Machine-learning estimates, not calculations

surrogate HSE06 gives I on Si's site next to interstitial H in 4H-SiC (remark: shallow levels aren't counted) a transition level below conduction band (-1/-2) of 0.05 eV.